Estimates for ideal, clean interfaces

According to ML-r2SCAN+rVV10, α-GaGeTe (0001) with a monoclinic TiO (20-1) overlayer (remark: this method failed a lab check: work of separation) has a work of separation (WoS) of 0.79 J m-2.
According to ML-r2SCAN+rVV10, hexagonal Ti2GaC (10-10) with a fcc Pd (110) overlayer has a work of separation (WoS) of 3.34 J m-2.
At the ML-r2SCAN+rVV10 level, hexagonal CdS (10-10) with a C40 NbGe2 (10-11) overlayer (remark: this method failed a lab check: work of separation) shows a work of separation (WoS) of 0.91 J m-2.
According to ML-r2SCAN+rVV10, orthorhombic PbBr2 (101) with a monoclinic MgV2O6 (001) overlayer has a work of separation (WoS) of 0.25 J m-2.
According to ML-r2SCAN+rVV10, delafossite PtCoO2 (11-20) with a hexagonal PdTe (10-10) overlayer has a work of separation (WoS) of 1.24 J m-2.
According to ML-r2SCAN+rVV10, cubic ScNiBi (110) with a tetragonal SnO2 (110) overlayer has a work of separation (WoS) of 1.68 J m-2.
At the ML-r2SCAN+rVV10 level, P42/mnm RuO2(110) on Im-3m Ta(110) shows a work of separation (WoS) of 4.96 J m-2.
According to ML-r2SCAN+rVV10, hexagonal NbSe2 (0001) with a tetragonal YB4 (100) overlayer has a work of separation (WoS) of 1.44 J m-2.
At the ML-r2SCAN+rVV10 level, antifluorite Na2Te (110) with a rhombohedral PdCoO2 (0001) overlayer (remark: this method failed a lab check: work of separation) shows a work of separation (WoS) of 1.63 J m-2.
At the ML-r2SCAN+rVV10 level, CaFe2O4-type SrY2O4 (100) with a trigonal Pr2O2S (0001) overlayer shows a work of separation (WoS) of 0.82 J m-2.
According to ML-r2SCAN+rVV10, rhombohedral PdCoO2 (0001) with a hexagonal Zr5Ge3 (10-10) overlayer has a work of separation (WoS) of 5.61 J m-2.
According to ML-r2SCAN+rVV10, the Sr (001)–B-terminated YB2 (0001) interface (remark: this method has passed no lab check, and failed one on pairs that react) has an interfacial cleavage energy of 2.9 J m-2.
According to ML-r2SCAN+rVV10, Pm-3m LaPb3(111) on P63/mmc Ti(0001) has a work of separation (WoS) of 2.56 J m-2.
According to ML-r2SCAN+rVV10, Ce(001) on NiSi(111) (MnP structure) (remark: this method has passed no lab check, and failed one on pairs that react) has an interfacial cleavage energy of 3.24 J m-2.
According to ML-r2SCAN+rVV10, the TiAl (101)–diamond-type C (110) interface (remark: this method failed its lab check) has an interfacial cleavage energy of 4.77 J m-2.
According to ML-r2SCAN+rVV10, trigonal Pr2O3 (0001) with a trigonal CaCd2Sb2 (0001) overlayer has a work of separation (WoS) of 0.88 J m-2.
At the ML-r2SCAN+rVV10 level, cubic Pd3Sn (111) with an orthorhombic TiGe2 (010) overlayer shows a work of separation (WoS) of 2.64 J m-2.
At the ML-r2SCAN+rVV10 level, K(110) on LaInO3(100) (orthorhombic perovskite structure) (remark: this method failed a lab check: a work of adhesion's change between two substrates) shows an interfacial cleavage energy of 0.9 J m-2.
At the ML-r2SCAN+rVV10 level, the Cu (001)–TaN-terminated Ta2N (10−11) interface (remark: this method has passed no lab check, and failed one on pairs that react) shows an interfacial cleavage energy of 2.67 J m-2.
According to ML-r2SCAN+rVV10, orthorhombic Ni2Ge (100) with a cubic V3Sn (110) overlayer has a work of separation (WoS) of 4.48 J m-2.
According to ML-r2SCAN+rVV10, hexagonal BaAgP (0001) with a zinc-blende ZnTe (111)A overlayer has a work of separation (WoS) of 0.52 J m-2.
At the ML-r2SCAN+rVV10 level, Pm-3m YAg(111) on P63/mmc Ti(0001) shows a work of separation (WoS) of 2.92 J m-2.
At the ML-r2SCAN+rVV10 level, P4/mmm NbIr(101) on C2/m In2Ge2O7(110) (remark: this method failed a lab check: work of separation) shows a work of separation (WoS) of 2.38 J m-2.
At the ML-r2SCAN+rVV10 level, tetragonal NbAs (001) with a tetragonal TaAs (103) overlayer shows a work of separation (WoS) of 3.57 J m-2.
At the ML-r2SCAN+rVV10 level, orthorhombic SrV2O6 (100) with a cubic ZrO2 (111) overlayer shows a work of separation (WoS) of 0.5 J m-2.
According to ML-r2SCAN+rVV10, rhombohedral Ti5Al2C3 (0001) with a 1T-PdTe2 (0001) overlayer has a work of separation (WoS) of 3.13 J m-2.
According to ML-r2SCAN+rVV10, the Li (110)–Pb-terminated PbTiO3 (100) interface (remark: this method failed a lab check: a work of adhesion's change between two substrates) has an interfacial cleavage energy of 1 J m-2.
At the ML-r2SCAN+rVV10 level, cubic BaS (100) with a cubic AlAs (100) overlayer shows a work of separation (WoS) of 0.75 J m-2.
At the ML-r2SCAN+rVV10 level, the AgMg (110)–Mo-terminated Mo3Si (001) interface (remark: this method has passed no lab check, and failed one on pairs that react) shows an interfacial cleavage energy of 2.3 J m-2.
According to ML-r2SCAN+rVV10, rhombohedral SrCN2 (01-12) with a thortveitite-type In2Si2O7 (010) overlayer has a work of separation (WoS) of 1.19 J m-2.
At the ML-r2SCAN+rVV10 level, rhombohedral AlF3 (11-20) with a bcc Ta (110) overlayer (remark: this method failed a lab check: work of separation) shows a work of separation (WoS) of 0.79 J m-2.
According to ML-r2SCAN+rVV10, rock-salt NaI (100) with an orthorhombic FeB (110) overlayer (remark: this method failed a lab check: work of separation) has a work of separation (WoS) of 0.3 J m-2.